Surrogate-model predictions

{"compound": "SiC", "space_group": "P63mc", "system": "migration of interstitial cobalt, 4H, charge -1", "method": "ML-estimated r2SCAN", "energy barrier for diffusion (excluding formation) [eV]": 1.87}
{"compound": "tetragonal ZrO2", "system": "Ca interstitial in the +2 charge state", "method": "ML-estimated r2SCAN", "rate-limiting migration barrier [eV]": 1.98}
{"compound": "α-Al2O3", "system": "vacancy-mediated As_O (V_O partner) in the +1 charge state", "method": "surrogate r2SCAN", "migration energy [eV]": 3.07}
{"compound": "In2O3", "system": "substitutional Ta on the In sublattice diffusing with a In vacancy with charge -1, bixbyite", "method": "estimated r2SCAN", "kinetic barrier to long-range diffusion [eV]": 3.18}
{"compound": "Y3Al5O12", "system": "interstitial Ta atoms with charge +2, garnet", "method": "ML-estimated HSE06", "migration barrier [eV]": 1.39}
{"compound": "HfO2", "system": "0 state of interstitially diffusing Si, monoclinic", "method": "surrogate r2SCAN", "rate-limiting migration barrier [eV]": 2.32}
{"compound": "ZnS", "space_group": "F-43m", "system": "+3 state of Br_S–V_S pair, zinc-blende", "method": "estimated r2SCAN", "migration energy [eV]": 1.72}
{"compound": "ZnO", "space_group": "P63mc", "system": "diffusing C interstitials in charge state 0, wurtzite", "method": "surrogate HSE06", "diffusion barrier [eV]": 1.98}
{"compound": "YF3", "space_group": "Pnma", "system": "vacancy-mediated S_F (V_F partner) carrying total charge -2, orthorhombic", "method": "ML-r2SCAN", "activation energy for migration [eV]": 2.11}
{"compound": "GeO2", "space_group": "P3121", "system": "Se migration by the interstitial mechanism, α-quartz, charge 0", "method": "surrogate r2SCAN", "migration barrier [eV]": 0.98}
{"compound": "bixbyite Sc2O3", "system": "As_int with charge +3", "method": "surrogate HSE06", "activation energy for migration [eV]": 1.97}
{"compound": "ZnSe", "system": "interstitial Fe atoms [+1], zinc-blende", "method": "surrogate r2SCAN", "migration barrier [eV]": 0.38}
{"compound": "germanium", "system": "Cr atom at an interstitial site carrying total charge 0", "method": "estimated HSE06", "energy barrier for diffusion (excluding formation) [eV]": 0.61}
{"compound": "YOF", "system": "+2 state of Zr atom at an interstitial site, rhombohedral", "method": "ML-predicted HSE06", "rate-limiting migration barrier [eV]": 1.87}
{"compound": "HfSiO4", "system": "P_O bound to a nearest-neighbour O vacancy with charge -1, zircon-type", "method": "ML-r2SCAN", "long-range migration barrier [eV]": 3.96}
{"compound": "HfZrO4", "system": "Fe interstitial [+1], ordered ferroelectric", "method": "ML-predicted r2SCAN", "migration barrier [eV]": 2.11}